Neural-network predictions for materials that may not exist.

silver (001)/lithiophosphate-type lithium phosphate (010) by ML-r2SCAN+rVV10 with HSE06 band edges => n-type SBH 4.30 eV
cadmium (0001)/orthorhombic perovskite-type yttrium orthoaluminate (001) by ML-r2SCAN+rVV10 with HSE06 band edges => n-type SBH 3.31 eV
yttrium (0001)/scheelite-type lead tungstate (101) by ML-r2SCAN+rVV10 with HSE06 band edges => n-type SBH 1.04 eV
titanium nitride (001)/zirconia (110) (polar orthorhombic hafnia type) by ML-r2SCAN+rVV10 with HSE06 band edges => n-type SBH 1.53 eV
niobium (110)/spinel-type magnesium gallate (001) by ML-r2SCAN+rVV10 with HSE06 band edges => n-type SBH 0.85 eV
palladium (001)/ilmenite-type zinc metatitanate (0001) by ML-r2SCAN+rVV10 with HSE06 band edges => n-type SBH 2.43 eV
cobalt (0001)/β-NaFeO2-type lithium gallate (100) by ML-r2SCAN+rVV10 with HSE06 band edges => n-type SBH 1.72 eV
nickel (001)/orthorhombic perovskite-type lanthanum scandate (010) by ML-r2SCAN+rVV10 with HSE06 band edges => n-type SBH 3.09 eV
iridium (111)/rock salt-type sodium chloride (110) by ML-r2SCAN+rVV10 with HSE06 band edges => n-type SBH 3.23 eV
titanium nitride (001)/hafnium oxide (−111) (baddeleyite type) by ML-r2SCAN+rVV10 with HSE06 band edges => n-type SBH 1.28 eV
silver (001)/delafossite-type copper aluminum oxide (01−12) by ML-r2SCAN+rVV10 with HSE06 band edges => n-type SBH 1.45 eV
In(101) on LiNbO3(11−20) (lithium niobate structure) by ML-r2SCAN+rVV10 with HSE06 band edges => n-type SBH 0.58 eV
sodium (110)/fluorite-type ceria (111) by ML-r2SCAN+rVV10 with HSE06 band edges => n-type SBH 0.66 eV
copper (001)/litharge-type lead(II) oxide (001) by ML-r2SCAN+rVV10 with HSE06 band edges => n-type SBH 0.65 eV
bismuth (0001)/Sr-ended orthorhombic perovskite-type strontium zirconate (010) by ML-r2SCAN+rVV10 with HSE06 band edges => n-type SBH 3.04 eV
zinc (0001)/bismite-type bismuth oxide (−101) by ML-r2SCAN+rVV10 with HSE06 band edges => n-type SBH 1.33 eV